# A fitted model's guesses for possibly hypothetical materials (not simulated directly)

ML-DFT-r2SCAN predicts that Pd2Pt3Au (C2/m) has a B_0 of 218 GPa.